Machine-learning estimates, not calculations

formula	space group	case	functional	remark	result
β-silicon nitride	-	vanadium interstitial defect adjacent to a Na interstitial defect	estimated HSE	shallow levels aren't counted	(+2/+1) defect level above the top of the valence band 2.86 eV
β-Ga2O3	-	interstitial C next to interstitial K	ML-HSE06	shallow levels aren't counted	+2/+1 thermodynamic level (from VBM) 2.83 eV
wurtzite GaN	P6_3mc	complex formed by Sb at the Ga position and a vanadium interstitial defect	surrogate HSE06	shallow levels aren't counted	(+5/+4) thermodynamic transition level above the valence band edge 0.57 eV
monoclinic ZrO2	P21/c	one Li atom in place of a host Zr atom immediately neighbouring a single Ba atom replacing Zr	ML-HSE06	shallow levels aren't counted	E(-1/-3) − E_VBM 1.92 eV
2H-WSe2	-	Cl occupying one Se site as a nearest neighbour of one Ni atom in an interstitial position	ML-predicted HSE06	shallow levels aren't counted	ε(+2/+1) above the valence band maximum 0.3 eV
BN	F-43m	Ca on the B site paired with a Zr atom occupying a B site	estimated HSE06	shallow levels aren't counted	ε(-1/-2) − E_V 5.57 eV
diamond	-	lutetium substituting for carbon paired with a nitrogen atom at an interstitial site	estimated HSE06	shallow levels aren't counted	transition level above valence band (+1/0) 1.67 eV
monoclinic HfO2	-	As on Hf's site next to P on O's site	estimated HSE06	shallow levels aren't counted	transition level above valence band (0/-2) 3.89 eV
alpha-quartz SiO2	-	Mg_Si-Cu_i complex	ML-estimated HSE06	shallow levels aren't counted	position of the -1/-3 level above the VBM 7.49 eV
4H-SiC	-	Cu_C-V_Si pair	ML-predicted HSE06	shallow levels aren't counted	thermodynamic -2/-3 level above the valence band 2.8 eV
HfSiO4	I41/amd	complex of the O vacancy and C occupying one O site at nearest-neighbour separation	ML-predicted HSE06	shallow levels aren't counted	0/-2 thermodynamic level (from VBM) 4.49 eV
diamond cubic Si	Fd-3m	one Cu atom in an interstitial position next to a single Ag atom replacing Si	estimated HSE06	shallow levels aren't counted	E(+1/0) − E_VBM 0.41 eV
α-Al2O3	-	nitrogen interstitial beside a germanium atom occupying an aluminum site	ML-predicted HSE06	shallow levels aren't counted	ε(+2/+1) − E_V 2.32 eV
alpha-quartz GeO2	P3121	Ag on Ge's site next to Lu on Ge's site	ML-predicted HSE06	shallow levels aren't counted	energy of the -2/-3 transition above the valence band top 4.02 eV
2H-MoS2	-	Re on Mo's site next to interstitial N	ML-predicted HSE06	shallow levels aren't counted	+2/+1 thermodynamic level (from VBM) 0.04 eV
bixbyite Sc2O3	-	La_Sc-Mg_Sc pair	estimated HSE06	shallow levels aren't counted	ε(+1/0) above the valence band maximum 0.82 eV
bixbyite Y2O3	-	O_i defect in the first coordination shell of a single C atom replacing Y	ML-predicted HSE06	shallow levels aren't counted	+2/+1 thermodynamic level (from VBM) 0.95 eV
zinc-blende AlAs	-	C_Al-P_Al pair	estimated HSE06	shallow levels aren't counted	transition level above valence band (+2/+1) 0.69 eV
rock-salt MgO	-	complex of Na on the Mg site and a Co atom at an interstitial site	ML-HSE06	shallow levels aren't counted	(0/-1) level measured from the valence band maximum 5.83 eV
cubic CaF2	-	complex of Ga substituting for Ca and a Ti_Ca substitution	ML-predicted HSE06	shallow levels aren't counted	ε(-2/-3) above the valence band maximum 9.19 eV
wurtzite AlN	P63mc	substitutional Re on the Al sublattice beside As on the N site	ML-HSE06	shallow levels aren't counted	transition level above valence band (0/-1) 4.52 eV
hexagonal La2O3	-	Ge_La-Sc_La pair	ML-HSE06	shallow levels aren't counted	transition level above valence band (+2/+1) 0.58 eV
3C-GaP	-	single O interstitial with a vacancy on the Ga sublattice as its nearest neighbour	ML-predicted HSE06	shallow levels aren't counted	+1/0 level relative to the VBM 0.18 eV
rhombohedral LaAlO3	R-3c	1NN complex of Na substituting for La with the Co_i defect	surrogate HSE06	shallow levels aren't counted	thermodynamic 0/-1 level above the valence band 3.09 eV